Machine-learning estimates, not calculations

According to estimated HSE06, interstitial O and a single K interstitial side by side in Si-I has a binding energy (positive if they attract) (Fermi level at the valence band's top) of 0.38 eV.
According to surrogate HSE06, a nearest-neighbor pair of W in place of one Hf atom and an I_O substitution in polar orthorhombic HfO2 has a complex binding energy, I_O(+1) + W_Hf(+1) → I_O–W_Hf(+2) of 0.43 eV.
According to ML-estimated HSE06, the 1NN complex of substitutional S on the C site with substitutional N on the C site in beta-SiC has a binding energy in the neutral charge state of -0.11 eV.
According to ML-HSE06, a complex of the O_i defect and a single Zn atom replacing Al at nearest-neighbour separation in alpha-Al2O3 [R-3c] has an energy lowering upon pairing, Zn_Al(0) + O_i(+1) → Zn_Al–O_i(+1) of 0.77 eV.